Estimated by a model fitted to DFT

Q: What does estimated r²SCAN+rVV10 give for F-43m ThNiSn (110) with a Fm-3m platinum (111) overlayer (remark: this method failed a lab check: work of separation)?
A: The work per unit area to separate the interface into two free surfaces is 3.84 J/m^2.

Q: What does estimated r²SCAN+rVV10 give for P-3m1 tantalum hemicarbide (0001) with a Pm-3m Ni3Ge (111) overlayer?
A: The work per unit area to separate the interface into two free surfaces is 5.04 J/m^2.

Task: estimate the estimated r²SCAN+rVV10 result for Cmc21 K2Se3(100) on F-43m ZnS(110).
Answer: work per unit area to separate the interface into two free surfaces 0.54 J/m^2

Q: What does estimated r²SCAN+rVV10 give for Fdd2 Sr3As4 (110) with a Pnma calcium zirconate (010) overlayer?
A: The work per unit area to separate the interface into two free surfaces is 1.05 J/m^2.